These calculated values have been blurred a little, so none is exact.

The CBO (Cd0.25Mg0.75S0.6875Te0.3125 relative to Cd0.4375Mg0.5625S0.875Te0.125) that approximate HSE06 with spin–orbit coupling assigns to the Cd0.4375Mg0.5625S0.875Te0.125–Cd0.25Mg0.75S0.6875Te0.3125 heterointerface (substrate: InP(001)) is 0.56 eV.
In this work, the ideal work of separation for I4mm BaSrTi2O6(110) [perovskite (100)] on Fd-3m Ge(100) at the approximate r2SCAN+rVV10 level is about 1.39 J/m2.
The E(solute at interface) − E(solute in bulk GaAs) for a substitutional Bi impurity (As or P site) at the In0.5Ga0.5P/GaAs(001) interface (0.78×10¹⁴ cm⁻²), according to approximate r²SCAN, is about 0.0 eV.
The approximate r²SCAN value of the upper limit of the migration energy within the (0 1 0) plane for Y migration by the vacancy mechanism in HfO2 (Pca21, polar orthorhombic, on Hf's site, paired with a vacancy of Hf, charge -5) (remark: The r2SCAN search in the smaller supercell gave a path whose top lies 0.7 eV above this path's highest saddle in that same cell; The guest and the vacancy have formal charges of one sign, so they may repel, and be kept together only by the definition) is 2.47 eV.
According to approximate r²SCAN, the 3D migration energy Em (upper bound) for As_i diffusion in Y3Al5O12 (Ia-3d, garnet, q=+3) equals 1.3 eV.
The approximate r²SCAN data give the E(solute at interface) − E(solute in bulk Si0.75Ge0.25) for B_Ge or B_Si at the interface between Si and the Si0.75Ge0.25(001) substrate (0.83×10¹⁴ cm⁻²) (remark: the alloy is an ordered stand-in) as about 0.02 eV.
The predicted Em in the (0 0 1) plane for Ni migration by the vacancy mechanism in BeO (P63mc, wurtzite, on Be's site, paired with a vacancy of Be, charge -2, unpaired electrons: 2), using approximate r²SCAN, is about 2.04 eV.
